These calculated values have been blurred a little, so none is exact.

In the case of diffusion of the F$_{\mathrm{O}}$-V$_{\mathrm{O}}$ complex in α-quartz GeO$_2$ (charge state +3) (remark: The guest and the vacancy have formal charges of one sign, so they may repel, and be kept together only by the definition; In r2SCAN a form with the empty site further from the guest, or the host further rearranged, lies up to 0.2 eV below the lowest compact form), the migration energy along [0 0 1] from approximate DFT-r2SCAN is about 2.00 eV.
The ΔG$_{seg}$ at grain boundaries for W alloyed with H (T = 700 K), according to approximate DFT-r2SCAN, is about -1.05 eV.
Approximate DFT-r2SCAN predicts the ΔE$_{seg}$ (GaAs bulk → interface) for N incorporated on the As sublattice at the AlAs-on-GaAs(001) interface (0.78 × 10¹⁴ atoms per square centimeter) to be -1.29 eV.
With approximate DFT-r2SCAN, the highest saddle-point energy for solute jumps for diffusion of the N$_{\mathrm{O}}$-V$_{\mathrm{O}}$ complex in corundum Al$_2$O$_3$ (charge state -1) (remark: At the highest saddle the closed shell isn't the lowest electronic state) is 4.49 eV.
For Ge vacancy in α-quartz GeO2 (P3121) (remark: v_Ge(-4) may not be converged; v_Ge can rearrange into a lower defect), the E(-2/-4) - E$_{VBM}$ expected from approximate PBE0 is 4.75 eV.
Q: What is the approximate DFT-r2SCAN E(-1/-2) - E$_{VBM}$ for Ca on Al's site next to Zn on Al's site in wurtzite AlN (P63mc)? A: about 1.6 eV.
